# ML estimates for materials that may not exist

When SrMg6Ag2 (P4/mmm) is calculated with ML-HSE, the estimated band gap is 0.0 eV.
We ran ML-r2SCAN+U on KVOF3 (C2/m) and found that its electron effective mass is 15 m_e.
When Nb0.54Si0.34Ta0.12O2.33 glass is calculated with ML-r2SCAN+rVV10 (remark: a learned potential made the glass), the density is 3.9 g/cm³.
We ran ML-r2SCAN with HSE06's shift on amorphous Hf81Sr12Al7 oxynitride with 15% N (remark: a learned potential made the glass; this method failed a lab check) and found that its estimated Tauc gap is 4.2 eV.
We ran ML-r2SCAN+rVV10 with HSE06 band edges on a Co2AlSi2(11-20) contact to YScO3(100) (remark: this method failed a lab check) and found that its electron barrier is 2.5 eV.
We ran ML-HSE on Sc4AlGaF18 (P-3m1) and found that its estimated band gap is 8.6 eV.
When Al on Mg's site in MgAlF5 (C2221) (in the growth that favours it most) is calculated with ML-r2SCAN with HSE06 band edges (remark: further charges may be stable), the formation energy with Fermi level in mid gap is -1.2 eV.
We ran ML-r²SCAN on Y4Ga4O11 (P1) and found that its mean lattice thermal conductivity with one isotope of each element at 300 K by the Boltzmann equation in r2SCAN is 3.1 W/(m K).
We ran ML-r2SCAN with HSE06 band edges on interstitial H in CuNbO3 (C2/m) (remark: further charges may be stable) and found that its transition level above valence band (+1/0) is 1.7 eV.
We ran ML-r²SCAN on LaAuO2 (P21/m) and found that its electron effective mass is 0.6 m_e.
We ran ML-r2SCAN+rVV10 with HSE06 band edges on Ir(111) on Si2N2O(110) (sinoite structure) and found that its electron barrier is 4.6 eV.
When Ba2ScGaS5 (Cmc2_1) is calculated with ML-r²SCAN (remark: without LO-TO splitting), the highest zone-center phonon is 392 cm-1.
When O vacancy in CaO2 (Pa-3) is calculated with ML-r2SCAN with HSE06 band edges (remark: further charges may be stable), the transition level above valence band (+1/0) is 1.0 eV.
We ran ML-r²SCAN on amorphous Hf94Zr6 oxynitride with 44% N (remark: a learned potential made the glass) and found that its static dielectric constant is 25.
We ran ML-r²SCAN on K24Li16Al4In6Te5 (P4mm) and found that its plasma frequency is 1.7 eV.
When YCu5 on InAs(110) is calculated with ML-r²SCAN, the interface energy is 0.1 J/m².
When Ga3N2O2F11 (C2/c) is calculated with ML-HSE, the estimated band gap is 5.0 eV.
When Er on Zr's site in ZrO2 (P21/c) is calculated with an ML model of the study of a defect (r2SCAN, against HSE06's band edges) (remark: further charges may be stable), the defect's formation energy in mid-gap, under the growth that favours it is 0.0 eV.
We ran ML-HSE on NaCaGaP2 (Pnma) and found that its estimated band gap is 1.3 eV.
We ran ML-r2SCAN with HSE06 band edges on a gallium-on-selenium antisite defect in Ga4TeSe3 (P6_3mc) (growth conditions giving the lowest defect formation energy) (remark: further charges may be stable) and found that its formation energy with Fermi level in mid gap is 1.7 eV.
When Si0.81Zn0.1Al0.09O1.86 glass is calculated with ML-r2SCAN with HSE06's shift (remark: a learned potential made the glass; this method failed a lab check), the estimated Tauc gap is 5.9 eV.
We ran ML-r²SCAN on Mg2BeO3 (Cmc2_1) and found that its static dielectric constant is 7.
When Pb24Br35Cl8F5 (Pm) is calculated with ML-r2SCAN+rVV10, the estimated band gap is 3.2 eV.
We ran ML-r²SCAN on BiGa3(BO3)4 (P-1) (remark: without LO-TO splitting) and found that its highest zone-center phonon is 1337 cm-1.